Estimates, from a fitted model

Columns: ML-estimated total thermal conductivity [W/(cm K)]; ML-estimated Young's modulus [gigapascals]; ML-estimated melting point [K]; ML-estimated highest zone-center phonon frequency [meV]
Y2Te9Mg0.9Cd2.1: 0.008 47.1 1155 27.3
P63/mcm Pr3ZrSb5: 0.08 97 1835 24.0
Ag3B3H4O8: 0.016 40.4 742 347
Cu3NbS3.82Se0.18: 0.035 63 1404 53.7
Tm3Cu9(OH)19Cl8: 0.022 62 875 347
MgNaP: 0.045 63 1365 41.1
CuCr1.3Sn0.7S4: 0.014 91 1291 47.4
hexagonal Sc2.98As0.02In (P6_3/mmc): 0.060 93 1695 31.5
Ag0.1Cu1.9GeSe3: 0.012 61 941 34.8
MgS2O7: 0.034 63 817 167
Cd0.43Mn0.57Te: 0.018 36.0 1230 22.8
CsFeAs2Se7: 0.009 24.5 779 39.1
MgSnP2: 0.078 74 1190 45.9
AlGe2HO6: 0.054 128 1299 233
PbS0.52Se0.48: 0.015 70 1297 8.81
Ag3Bi2I6F3: 0.0028 23.0 675 34.7